These calculated values have been blurred a little, so none is exact

## monoclinic HfO2 (space group P21/c), W on Hf's site next to Zr on Hf's site
approximate HSE results
binding energy E$_{b}$ (energy released on pairing) for Fermi level at the host's own trapped hole's level: 0.39 eV

## cuprite (cuprous oxide), $\mathrm{Va_{O}}$–$\mathrm{Va_{O}}$ center
approximate HSE results
binding energy E$_{b}$ (energy released on pairing) for neutral defects: -0.04 eV

## quartz-type germanium dioxide, $\mathrm{Hf_{Ge}}$–$\mathrm{Va_{Ge}}$ center
approximate HSE results
remark: the host may rearrange around Hf_Ge–v_Ge(+2); a lower state of Hf_Ge–v_Ge(+2) may be missing; v_Ge can rearrange into a lower defect
binding energy E$_{b}$ (energy released on pairing) for ($\mathrm{Hf_{Ge}}$–$\mathrm{Va_{Ge}}$)[2+] from $\mathrm{Hf_{Ge}}$[+] + $\mathrm{Va_{Ge}}$[0] + h⁺: 2.5 eV

## BN (space group F-43m), Mo migration by the interstitial mechanism, zinc-blende, charge +2
approximate r²SCAN results
three-dimensional migration energy: 1.71 eV

## cubic boron arsenide, $\mathrm{Va_{As}}$–$\mathrm{Va_{B}}$ center
approximate HSE results
remark: v_As–v_B can rearrange into a lower defect; v_As(-1) can rearrange into a lower defect
binding energy E$_{b}$ (energy released on pairing) for ($\mathrm{Va_{As}}$–$\mathrm{Va_{B}}$)[3−] from $\mathrm{Va_{As}}$[−] + $\mathrm{Va_{B}}$[2−]: 2.09 eV

## sphalerite-type cadmium telluride, $\mathrm{Va_{Te}}$–$\mathrm{Va_{Te}}$ center
approximate HSE results
(4+/2+) thermodynamic transition level above the valence band edge: 0.36 eV

## wurtzite GaN (space group P63mc), Al on Ga's site next to a vacancy of Ga
approximate HSE results
binding energy E$_{b}$ (energy released on pairing) for ($\mathrm{Al_{Ga}}$–$\mathrm{Va_{Ga}}$)[−] from $\mathrm{Al_{Ga}}$[0] + $\mathrm{Va_{Ga}}$[−]: -0.13 eV

## rhombohedral lithium tantalate, diffusion of the $\mathrm{F_{O}}$-$\mathrm{Va_{O}}$ complex, q = +3
approximate HSE results
remark: The guest and the vacancy have formal charges of one sign, so they may repel, and be kept together only by the definition
three-dimensional migration energy: 1.55 eV